| Crystal | Space group | Case | Theory | Remark | Result |
|---|---|---|---|---|---|
| cubic Hf3Nb3Ni8Sn2(321) slab | Pm-3m, #221 | - | ML-r2SCAN+rVV10 | - | surface energy 2.2 J m⁻² |
| glassy Sn–In–Si–W–O (15.4 at.% Sn, 9 at.% In, 5 at.% Si, 4 at.% W and 66.5 at.% O) | - | - | ML-r2SCAN+rVV10 | a learned potential made the glass | formation energy per atom -2.0 eV/atom |
| monoclinic SnS3(100) slab | P2_1/m, #11 | - | ML-r2SCAN+rVV10 | - | surface energy 0.2 J m⁻² |
| β-Al0.25In0.5Ga1.25O3/β-Ga0.5Al1.5O3 on a (010) β-Al0.25Ga1.75O3 substrate | - | - | an ML model of a dielectric-dependent hybrid+SOC | this method failed a lab check | conduction band offset ΔE_c (positive if lower in β-Al0.25In0.5Ga1.25O3) 1.8 eV |
| I-42m V3S(110) on Fm-3m TiC(100) | - | - | ML-r2SCAN+rVV10 | this method failed a lab check | W_sep 3.2 J m⁻² |
| K3Zr2Sn3BiPt15 | Cmcm | - | ML-r2SCAN | - | formation enthalpy -0.6 eV/atom |
| trigonal TiGa2Al | P-3m1, #164 | - | ML-r2SCAN | - | G-modulus 49 GPa |
| amorphous Si54Ta24Hf18Ti4 oxide | - | - | ML-r2SCAN | a learned potential made the glass | DC dielectric constant 8 |
| Be2Zr7O16 | I-42d | - | ML-HSE06 | - | high-frequency dielectric constant ε_∞ 4.4 |
| a-Hf0.9Sr0.1O1.63N0.18 on top of GaN | - | - | ML-r2SCAN with hybrid band edges | a learned potential made the glass; this method failed a lab check | conduction band offset ΔE_c (positive if lower in GaN) 1.8 eV |
| orthorhombic KLaNb2O7(100) slab | Cmc2_1, #36 | - | ML-r2SCAN | - | E_vac − E_VBM 4.9 eV |
| RbAu(110)/MgV2O6(001) stack, lattice match 2 | - | - | ML-r2SCAN+rVV10 with HSE06 band edges | - | valence band offset ΔE_v (positive if lower in MgV2O6) 3.4 eV |
| YP(100)/CsPbCl3(100) interface | - | - | ML-r2SCAN+rVV10 with HSE06 band edges | this method failed a lab check | n-type Schottky barrier 0.5 eV |
| triclinic C17H16ClN2O2P(011) slab | P-1, #2 | from the bulk band edges | ML-r2SCAN+rVV10 | - | E_vac − E_VBM 5.7 eV |
| tetragonal BiScS(111) slab | P4/nmm, #129 | - | ML-r2SCAN+rVV10 | - | electron work function 4.0 eV |
| glassy Zr–Y–O–N (29.2 at.% Zr, 6 at.% Y, 59.6 at.% O and 5.2 at.% N) | - | - | ML-r2SCAN+rVV10 | a learned potential made the glass | Young's modulus 137 GPa |
| CaF2(110)/BaTe3(001) stack | - | - | ML-r2SCAN+rVV10 with HSE06 band edges | - | valence band offset ΔE_v (positive if lower in BaTe3) -2.9 eV |
| monoclinic PtSiSb | C2, #5 | - | ML-r2SCAN | - | κ_L (avg., isotopically pure, 300 K, r2SCAN-BTE) 19 W/mK |
| rhombohedral BaMg3(CO3)4 | R32, #155 | - | ML-HSE06 | - | high-frequency dielectric constant ε_∞ 2.6 |
| monoclinic Sr2Ti(OH)8 | P2_1/c, #14 | - | ML-r2SCAN | without LO-TO splitting | maximum zone-center phonon frequency (no LO-TO splitting) 3775 cm-1 |
| hexagonal Y(ClO4)3 | P6_3/m, #176 | - | ML-HSE06 | - | estimated E_gap 7.4 eV |
| orthorhombic CsPrTeBr2(010) slab | Cmcm, #63 | - | ML-r2SCAN+rVV10 | - | surface energy 0.2 J m⁻² |
| CoF2(100)/MgF2(101) stack | - | - | ML-r2SCAN+rVV10 with HSE06 band edges | - | valence band offset ΔE_v (positive if lower in MgF2) 3.0 eV |
| glassy Sn–Mg–Si–O (26.5 at.% Sn, 6 at.% Mg, 2.8 at.% Si and 64.7 at.% O) | - | - | ML-r2SCAN | a learned potential made the glass | DC dielectric constant 13 |